# Estimates from a network trained on simulations for possibly hypothetical materials (not first-principles results)

I4/mcm CuAl2(110) on Pmn21 Cu2ZnSiS4(110) | ML-r2SCAN+rVV10 with HSE06 band edges (remark: this method failed a lab check) | electron barrier: 1.49 eV